These calculated values have been blurred a little, so none is exact.

For a Ba_Hf-N_O pair in monoclinic hafnia (remark: Ba_Hf–N_O(0) has rearranged away from the named sites; the host may rearrange around Ba_Hf–N_O(0); the host may rearrange around Ba_Hf(0)), we find the approximate HSE association energy (positive if bound) for neutral defects to be 3.2 eV.
With the approximate r²SCAN+rVV10 functional, the separation work for the Zn (0001)/rock salt-type HfC (001) interface works out to about 1.74 J m-2.
For N in place of Ge or Si at the interface of Si0.75Ge0.25 on Si(110) (1.19×10¹⁴ per cm²) (remark: another sort of site lies lower; the alloy is an ordered stand-in), the segregation energy from bulk Si0.75Ge0.25 at the approximate HSE level of theory is about -0.03 eV.
We report the approximate r²SCAN (VASP, on a learned potential's structure, coarse mesh) segregation energy per point defect for a Σ3(111) grain boundary in Mo with its roomy atom taken out as about -3.0 eV.
The approximate HSE prediction for the E_CBM - E(+1/+5) of a C_O-Cl_O pair in beta-gallium(III) oxide (remark: C_O–Cl_O(+5) may not be converged; the host may rearrange around C_O–Cl_O(+5)) is 2.37 eV.
Property: association energy (positive if bound) for neutral defects; system: Be on Al's site next to Ge on Al's site in wurtzite AlN (P63mc); approximate HSE value: about 5.2 eV.
The approximate r²SCAN+rVV10 with HSE06 band edges number for the E_v(bottom layer) - E_v(top layer) of WTe2 on PtTeSe (remark: this method failed a lab check: barrier for holes) is about -0.4 eV.
Method: approximate PBE0; property: association energy (positive if bound) for Na_Mg′ + Ti_Mg^{••} -> (Na_Mg-Ti_Mg)^{•}; structure: Na on Mg's site next to Ti on Mg's site in MgO (Fm-3m); value: about 1.1 eV.
Going by approximate r²SCAN+rVV10 with HSE06 band edges, the hole injection barrier for the Al (100)–single-layer PdSe2 interface (remark: the sheet didn't stay whole; this method failed a lab check: a barrier's change between two contacts, against spectra) should be 1.19 eV.
Within approximate HSE06 with spin–orbit coupling, the E_v(first layer) - E_v(second layer) for Cd0.125Mg0.875S/Hg0.125Cd0.6875Mg0.1875S on InP(001) comes to about -0.27 eV.
Using approximate HSE, we find that the E(−2/−1) - E_VBM for a vacancy of F next to a vacancy of F in CaF2 (Fm-3m) (remark: at or just beyond a band edge in HSE06) is 9.7 eV.
Note that the approximate HSE06 with spin–orbit coupling E_v(first layer) - E_v(second layer) for an In0.5Al0.4375Ga0.0625P/ZnSe heterostructure on a (110) Ge substrate is 0.2 eV.
The E_c(second layer) - E_c(first layer) for a Zn0.375Mg0.625S0.5Te0.5/Al0.25Ga0.75P0.25Sb0.75 heterostructure on a (110) InP substrate (remark: this method failed a lab check: barrier for electrons), according to approximate HSE06 with spin–orbit coupling, is -0.3 eV.
Within approximate PBE0, the E(−3/−2) - E_VBM for a V_Hf-V_O pair in HfZrO4 (HZO) (Pc, No. 7, ordered alloy) comes to about 5.54 eV.
According to approximate r²SCAN+rVV10 with HSE06 band edges, the E_v(bottom layer) - E_v(top layer) for the Cu2WS4/HfNBr vdW heterojunction (remark: this method failed a lab check: barrier for holes) equals about -0.3 eV.
